formula, method, remark, static relative permittivity
49.7ZrO₂–18.3Al₂O₃–21.3SiO₂–10.7GeO₂ glass (mol%), ML-r²SCAN, a learned potential made the glass, 12.6